Surrogate-model predictions for real and hypothetical materials (not first-principles results).

When Ag1 Cs3 Si4 (Pmmn, No. 59) is calculated with ML-r2SCAN meta-GGA, the hole polaron binding is 26.9 meV.
When Ra7 Te10 (R32, No. 155) is calculated with ML-r²SCAN+rVV10 and r²SCAN, the hole polaron binding is 38 meV.
We ran ML-r2SCAN meta-GGA on Au1 Bi1 Se2 (P2/m, No. 10) and found that its hole polaron binding is 15.0 meV.
We ran ML-r²SCAN+rVV10 and r²SCAN on Sr5TeS4 (C2/m) and found that its hole polaron binding is 74 meV.